Estimated by a model fitted to DFT

Task: estimate the estimated r2SCAN+rVV10 result for Nb<sub>2</sub>B<sub>3</sub>(010) on a rubidium iodide (100) substrate (remark: this method failed a lab check: work of separation).
Answer: work of separation W<sub>sep</sub> 0.54 J/m^2

Task: estimate the estimated r2SCAN+rVV10 result for C2/m NbTe2(20-1) on Pnma Sr2Sn(100) (remark: this method failed a lab check: work of separation).
Answer: work of separation W<sub>sep</sub> 1 J/m^2

Q: What does estimated r2SCAN+rVV10 give for P63mc ZnS(10-10) on Pmn21 Cu2ZnSiS4(010)?
A: The work of separation W<sub>sep</sub> is 0.6 J/m^2.

Task: estimate the estimated r2SCAN+rVV10 result for platinum(100) on a monoclinic molybdenum dioxide (010) substrate.
Answer: work of separation W<sub>sep</sub> 1.87 J/m^2

Task: estimate the estimated r2SCAN+rVV10 result for P63/mmc NiSb(10-10) on I4/mmm WSi2(110).
Answer: work of separation W<sub>sep</sub> 1.67 J/m^2

Task: estimate the estimated r2SCAN+rVV10 result for cobalt aluminide (110) on a krypton difluoride (101) substrate (remark: this method failed a lab check: work of separation).
Answer: work of separation W<sub>sep</sub> 5.23 J/m^2

Task: estimate the estimated r2SCAN+rVV10 result for V<sub>3</sub>Sb(110) on an YAg(110) substrate.
Answer: work of separation W<sub>sep</sub> 3.26 J/m^2

Q: What does estimated r2SCAN+rVV10 give for LiPd(0001) on a MgCu<sub>2</sub>(110) substrate?
A: The work of separation W<sub>sep</sub> is 2.9 J/m^2.

Q: What does estimated r2SCAN+rVV10 give for rutile-structured silica(110) covered by thallium(0001) (remark: this method failed a lab check: a work of adhesion's change between two substrates)?
A: The work of separation W<sub>sep</sub> is 0.63 J/m^2.

Q: What does estimated r2SCAN+rVV10 give for trivanadium silicide (111) on a trichromium silicide (111) substrate?
A: The work of separation W<sub>sep</sub> is 6.1 J/m^2.

Task: estimate the estimated r2SCAN+rVV10 result for Im-3m Mo(111) on I41md TaP(103).
Answer: work of separation W<sub>sep</sub> 3.55 J/m^2

Q: What does estimated r2SCAN+rVV10 give for nickel ditelluride (0001) on a hexagonal niobium nitride (10-10) substrate?
A: The work of separation W<sub>sep</sub> is 0.47 J/m^2.